Surrogate-model predictions

crystal  functional  separation work [J m⁻²]
BeS (110) [F-43m] with a CuGaSe2 (101) [I-42d] overlayer  ML-r2SCAN+rVV10  0.2
MnIr (110) [P4/mmm] with a ZrNi3 (0001) [P63/mmc] overlayer  ML-r2SCAN+rVV10  4.43
C2/m NbAs2(10-1) on Fm-3m Co2FeGa(111)  ML-r2SCAN+rVV10  3.06
SmRh (110) [Pm-3m] with an Al (100) [Fm-3m] overlayer  ML-r2SCAN+rVV10  2.93